Estimated by a model fitted to DFT

When a pair made of an Al-for-Si substitution and a Be-for-Si substitution in 3C-SiC in F-43m is calculated with ML-estimated DFT-HSE06 (remark: shallow levels aren't counted), the double acceptor level (-2/-1) above E_v is 0.92 eV.